ML-r²SCAN+U and HSE06 gives hexagonal KPt(CO3)I in P-6c2, #188 a largest longitudinal d of 0.8 pC/N.